Rough figures, taken from calculations and perturbed at random.

As for cadmium sitting on gallium or indium sites where the In0.25Ga0.75As layer meets the underlying GaAs(001) (1.56×10¹⁴/cm²), the energy to transfer the dopant from the In0.25Ga0.75As interior to the interface with approximate DFT (r2SCAN) comes out at 0.04 eV.
Turning to the VSe2–SnS monolayer interface (remark: this method failed a lab check: a barrier's change between two contacts, against spectra), the approximate r2SCAN+rVV10 with HSE06 band edges n-type barrier height amounts to 1.74 eV.
Checked the approximate r2SCAN with hybrid band edges Ec(Hf0.7B0.3O1.85) - Ec(4H-SiC) for an a-Hf0.7B0.3O1.85/4H-SiC stack (remark: a learned potential made the glass; this method failed a lab check: barrier for electrons) and got 1.40 eV.
Approximate DFT (r2SCAN) puts the energy to transfer the dopant from the Si0.75Ge0.25 interior to the interface for the Si-on-Si0.75Ge0.25(001) heterojunction with Pb incorporated on an interfacial Ge or Si lattice site (0.83×10¹⁴/cm²) (remark: the alloy is an ordered stand-in) at about -0.03 eV.
In approximate r2SCAN (VASP, relaxed, spin orbit: False), the ΔΦBn associated with the As-doped a-Pt0.50Si0.50/Si contact (sample 2, dopant on Si site 1 in plane 2, with 4 Si neighbors) is about -0.42 eV.
For Ti in Mo at 550 K, the approximate DFT (r2SCAN) minimum segregation energy is about -0.12 eV.
Checked the approximate hybrid DFT (HSE06) energy at the top of the highest solute-atom jump for S migration by the vacancy mechanism in AlAs (F-43m, zinc-blende, on As's site, paired with a vacancy of As, charge -2) and got about 2.6 eV.
